Machine-learning estimates, not calculations

ML-predicted r²SCAN+rVV10 gives a film of rhombohedral NiS(11-20) on chalcopyrite CuBS2(101) (remark: this method failed a lab check: work of separation) a work of interfacial separation of 0.98 J m⁻².

ML-predicted r²SCAN+rVV10 predicts that a film of cubic SrZrO3(110) on cubic MgTe2(110) has a work of interfacial separation of 0.92 J m⁻².

ML-predicted r²SCAN+rVV10 gives a film of tetragonal Ni2B(101) on trigonal CdAs2O6(10-11) (remark: this method failed a lab check: work of separation) a work of interfacial separation of 1.7 J m⁻².

ML-predicted r²SCAN+rVV10 gives a film of tetragonal NbAs(101) on cubic Li3Sb(100) (remark: this method failed a lab check: work of separation) a work of interfacial separation of 1.29 J m⁻².